formula; space group; case; functional; remark; result
amorphous B63Si37 oxide; -; -; ML-r2SCAN+rVV10; a learned potential made the glass; per-atom formation energy -2.70 eV per atom
TiV4ZnTc4; Pm; -; ML-DFT (r2SCAN); -; E_f -0.34 eV per atom
tetragonal Nb₂AcLaO₈; I4̄; -; ML-DFT (r2SCAN); -; effective mass of electrons 3.4 mₑ
C; P63/mmc; dilute Ga solute; ML-r2SCAN+rVV10; -; solution energy relative to the elemental solute 6.91 eV
monoclinic Ta₄BTe₅; C2/m; -; ML-vdW-DF-cx; -; E_f -0.41 eV per atom
Ba2La2ZnW2O12; R-3; neutral Ba vacancy, Ba-rich; ML-DFT (r2SCAN); -; defect formation enthalpy ΔHf 9.58 eV
rhombohedral YLa₂F (0001) surface; R3̄m; -; ML-RPBE; -; RPBE adsorption energy of N -2.28 eV
rhombohedral AlHf₃LiC₄; R3m; -; ML-DFT (r2SCAN); -; resistivity ρ at 300 K 51 μΩ·cm